Calculated results with some random noise added

Compound & Space group & System & Method & Remark & Result \\
\hline
monoclinic HfO$_2$ & P2$_1$/c, monoclinic & N replacing O paired with an O vacancy defect (N$_\text{O}$–Vac$_\text{O}$) & approximate HSE & - & pair binding energy (positive means attraction) for neutral pair from neutral constituents 2.52 eV \\
α-Al2O3 & R-3c & Si on Al's site next to Zn on Al's site & approximate HSE & some electrons of Si_Al–Zn_Al(-4) may be the host's own; Si_Al–Zn_Al(-4) may not be converged & (2-/4-) defect level below the bottom of the conduction band -0.1 eV \\